NbNiAs$_3$O$_{11}$ (P$\bar{3}$, no. 147), (12$\bar{3}$0) surface, from the bulk band edges
functional: ML-hybrid DFT (HSE06)
IP: 9.63 eV